Surrogate-model predictions for real and hypothetical materials.

According to ML-r²SCAN with spin–orbit coupling, Nb3SeI4Br3 [P3m1] has a conduction spin splitting coefficient α of 0.069 eV Å.
At the ML-r²SCAN with spin–orbit coupling level, Mg4Al2Te2Se5 [P4/mbm] shows a conduction spin splitting coefficient α of 0.000 eV Å.
According to ML-r²SCAN with spin–orbit coupling, Na4GePtO6 [P2/m] has a conduction spin splitting coefficient α of 0.000 eV Å.
According to ML-r²SCAN with spin–orbit coupling, LiYOS [P4/nmm] has a conduction spin splitting coefficient α of 0.000 eV Å.
At the ML-r²SCAN with spin–orbit coupling level, CsBa2PaS5 [Immm] shows a conduction spin splitting coefficient α of 0.000 eV Å.
At the ML-r²SCAN with spin–orbit coupling level, Sr2Ag2TeSF2 [P4mm] shows a conduction spin splitting coefficient α of 0.109 eV Å.
According to ML-r²SCAN with spin–orbit coupling, C20H18Br4N4O2 [P-1] has a conduction spin splitting coefficient α of 0.000 eV Å.
At the ML-r²SCAN with spin–orbit coupling level, titanium oxynitrate (TiO(NO3)2) [Cmc2_1] shows a conduction spin splitting coefficient α of 0.039 eV Å.
At the ML-r²SCAN with spin–orbit coupling level, BaCaLa2Nd2O8 [P-4m2] shows a conduction spin splitting coefficient α of 0.061 eV Å.
According to ML-r²SCAN with spin–orbit coupling, BaLaPTe [R3m] has a conduction spin splitting coefficient α of 0.130 eV Å.
According to ML-r²SCAN with spin–orbit coupling, CsRbK2OBr2 [I4mm] has a conduction spin splitting coefficient α of 0.092 eV Å.
At the ML-r²SCAN with spin–orbit coupling level, MgHfS3 [C2/m] shows a conduction spin splitting coefficient α of 0.000 eV Å.
According to ML-r²SCAN with spin–orbit coupling, C6H7BrP2O3Sn [P2_1/c] has a conduction spin splitting coefficient α of 0.000 eV Å.
According to ML-r²SCAN with spin–orbit coupling, AgGaI2Cl2 [P1] has a conduction spin splitting coefficient α of 0.241 eV Å.
According to ML-r²SCAN with spin–orbit coupling, Sr2SiAg4SnSe8 [I222] has a conduction spin splitting coefficient α of 0.067 eV Å.
At the ML-r²SCAN with spin–orbit coupling level, K4IF3 [Cmmm] shows a conduction spin splitting coefficient α of 0.000 eV Å.
At the ML-r²SCAN with spin–orbit coupling level, Na2HgGeSe2S2 [Fmm2] shows a conduction spin splitting coefficient α of 0.142 eV Å.
At the ML-r²SCAN with spin–orbit coupling level, AuRhS2 [R-3m] shows a conduction spin splitting coefficient α of 0.000 eV Å.
According to ML-r²SCAN with spin–orbit coupling, FeOCl-type hafnium chloronitride has a conduction spin splitting coefficient α of 0.000 eV Å.
At the ML-r²SCAN with spin–orbit coupling level, ZnB2Se2S2 [P1] shows a conduction spin splitting coefficient α of 0.085 eV Å.
According to ML-r²SCAN with spin–orbit coupling, Ga2PoGeAsCl9 [Fm-3m] has a conduction spin splitting coefficient α of 0.000 eV Å.
At the ML-r²SCAN with spin–orbit coupling level, RbLiCeO3 [Cmcm] shows a conduction spin splitting coefficient α of 0.000 eV Å.
At the ML-r²SCAN with spin–orbit coupling level, NbRhO4 [P-1] shows a conduction spin splitting coefficient α of 0.000 eV Å.
At the ML-r²SCAN with spin–orbit coupling level, Ba3MnZn4In6Te17 [P312] shows a conduction spin splitting coefficient α of 0.224 eV Å.